Surrogate-model predictions.

crystal & functional & remark & work of adhesion (limited to the metal's work of cohesion) [J m⁻²] \\
\hline
Mo(110) on top of PbWO$_{4}$(101) (scheelite structure) & ML-r2SCAN+rVV10 & this method failed a lab check & 1.01 \\
Ir(111) on top of Ti-ended Ti$_{3}$AlC$_{2}$(0001) (312 MAX structure) & ML-r2SCAN+rVV10 & this method failed a lab check & 6.0 \\
Zn(0001) on Pd2Si(11−21) (Fe2P structure) & ML-r2SCAN+rVV10 & this method failed a lab check & 1.13 \\
Mg(0001) on top of TaSi$_{2}$(11−21) (C40 structure) & ML-r2SCAN+rVV10 & this method failed a lab check & 1.34 \\
TiN(001) on top of ZrO$_{2}$(−111) (baddeleyite structure) & ML-r2SCAN+rVV10 & this method failed a lab check & 1.18 \\
Cu$_{3}$Au(111) on top of Hf-ended HfB$_{2}$(0001) (aluminium diboride structure) & ML-r2SCAN+rVV10 & this method failed a lab check & 3.27 \\
Al$_{3}$Sc(111) on top of ZrC(001) (rock salt structure) & ML-r2SCAN+rVV10 & this method failed a lab check & 2.15 \\
TiAl(101) on top of Ta$_{2}$O$_{5}$(110) (B-type pentoxide structure) & ML-r2SCAN+rVV10 & this method failed a lab check & 1.74 \\
CuAu(101) on top of KTaO$_{3}$(110) (cubic perovskite structure) & ML-r2SCAN+rVV10 & this method failed a lab check & 0.71 \\
Ta(110) on top of Mg$_{2}$SiO$_{4}$(100) (olivine structure) & ML-r2SCAN+rVV10 & this method failed a lab check & 1.26 \\
Ce(001) on top of TiSi$_{2}$(001) (C49 structure) & ML-r2SCAN+rVV10 & this method failed a lab check & 2.80 \\
Ru(0001) on top of Nb$_{2}$C(0001) (anti-CdI2 structure) & ML-r2SCAN+rVV10 & this method failed a lab check & 5.9 \\
Ti(0001) on top of B-ended HfB$_{2}$(0001) (aluminium diboride structure) & ML-r2SCAN+rVV10 & this method failed a lab check & 4.70 \\
Fe(110) on top of B-ended VB$_{2}$(0001) (aluminium diboride structure) & ML-r2SCAN+rVV10 & this method failed a lab check & 5.1 \\
Al(111) on top of Hf-ended SrHfO$_{3}$(010) (orthorhombic perovskite structure) & ML-r2SCAN+rVV10 & this method failed a lab check & 1.12 \\
RuAl(110) on top of SrO-ended SrTiO$_{3}$(001) (cubic perovskite structure) & ML-r2SCAN+rVV10 & this method failed a lab check & 0.96 \\